Surrogate-model predictions

Q: What does surrogate r2SCAN+rVV10 give for the orthorhombic AuSn4(010)/C15 YPt2(111) interface?
A: The work of separation W_sep is 2.2 J/m^2.

Task: estimate the surrogate r2SCAN+rVV10 result for the tetragonal Nb21S8(100)/fcc Rh(110) interface.
Answer: work of separation W_sep 4.4 J/m^2

Task: estimate the surrogate r2SCAN+rVV10 result for I4/mcm Pt3Ge(101) on Im-3m Fe(110).
Answer: work of separation W_sep 4.1 J/m^2

Q: What does surrogate r2SCAN+rVV10 give for Cmcm AgCuS(001) on Fd-3m Si(111)?
A: The work of separation W_sep is 2.3 J/m^2.